Surrogate-model predictions for known or invented materials (not first-principles results).

We ran ML-HSE on Cs2YNpSe4 in P2/m, no. 10 and found that its estimated bandgap is 1.5 eV.